Approximate values from a learned model for real and hypothetical materials

Calculations on rhombohedral BaCuMn2 in R3m with ML-r2SCAN yield a minimum plasma energy ħω_p of 1.05 eV.

With ML-r2SCAN, we obtain for hexagonal Ca2Mg6Ag3 in P-62m a minimum plasma energy ħω_p of 4.79 eV.

Calculations on Sr2NiPN in P4/mmm with ML-r2SCAN yield a minimum plasma energy ħω_p of 0.83 eV.

Calculations on monoclinic Co19Ge8B4 in C2 with ML-r2SCAN yield a minimum plasma energy ħω_p of 1.47 eV.

With ML-r2SCAN, we obtain for tetragonal SePd3Al2 in P4/mmm a minimum plasma energy ħω_p of 3.93 eV.

Calculations on WPt12Sn3 in P4/mmm with ML-r2SCAN yield a minimum plasma energy ħω_p of 1.55 eV.

With ML-r2SCAN+rVV10, we obtain for tetragonal NpTl2Se5 in I4/mcm a minimum plasma energy ħω_p of 0.70 eV.

Calculations on La3Ag5 in Fdd2 with ML-r2SCAN yield a minimum plasma energy ħω_p of 2.02 eV.

Calculations on orthorhombic CaAg in Pnma with ML-r2SCAN yield a minimum plasma energy ħω_p of 3.76 eV.

With ML-r2SCAN+rVV10, we obtain for orthorhombic Rb2Sc3H3I in Imm2 a minimum plasma energy ħω_p of 0.40 eV.

Calculations on orthorhombic La2RhCu3Pd4 in Imm2 with ML-r2SCAN yield a minimum plasma energy ħω_p of 2.48 eV.

Calculations on HfLaMo4 in F222 with ML-r2SCAN yield a minimum plasma energy ħω_p of 3.37 eV.

Calculations on Co5Cu4Ni2Ag2Pt5 in P-3m1 with ML-r2SCAN yield a minimum plasma energy ħω_p of 4.10 eV.

Calculations on rhombohedral CaY2Ir9 in R-3m with ML-r2SCAN yield a minimum plasma energy ħω_p of 2.90 eV.

Calculations on hexagonal Mg9Ga4NiSn2Pd in P-62m with ML-r2SCAN yield a minimum plasma energy ħω_p of 3.75 eV.

With ML-r2SCAN, we obtain for tetragonal LiPdPtSb in P4/nmm a minimum plasma energy ħω_p of 5.51 eV.